Surrogate-model predictions

hexagonal La2O3, beryllium substituting for lanthanum complexed with interstitial hydrogen (Be_La–H_i) by ML-HSE -> E_bind (positive if bound) for Be_La^1+ + H_i^1+ → (Be_La–H_i)^2+ 0.84 eV
cubic BAs in F-43m, vacant arsenic site complexed with interstitial oxygen (Va_As–O_i) by surrogate HSE -> E_bind (positive if bound) for Va_As^1+ + O_i^0 → (Va_As–O_i)^1+ 2.43 eV
2H-WS2, copper substituting for tungsten complexed with titanium substituting for tungsten (Cu_W–Ti_W) by surrogate HSE -> E_bind (positive if bound) for Cu_W^1- + Ti_W^1- → (Cu_W–Ti_W)^2- 0.09 eV
rutile SnO2 in P42/mnm, Be on Sn's site next to Zn on Sn's site by ML-predicted HSE -> E_bind (positive if bound) for Be_Sn^1- + Zn_Sn^2- → (Be_Sn–Zn_Sn)^3- -0.1 eV